Surrogate-model predictions

| formula | theory | remark | separation work [J/m²] |
|---|---|---|---|
| Rh2P(110) deposited on ZnGeN2(010) | surrogate r2SCAN+rVV10 | this method failed a lab check: work of separation | 2.19 |
| Co2FeGa(100) deposited on ScSb(100) | surrogate r2SCAN+rVV10 | - | 3.16 |
| LaZn(100) deposited on RuAl(100) | surrogate r2SCAN+rVV10 | - | 4.45 |
| Nb2GaC(0001) deposited on Tl(0001) | surrogate r2SCAN+rVV10 | - | 2.44 |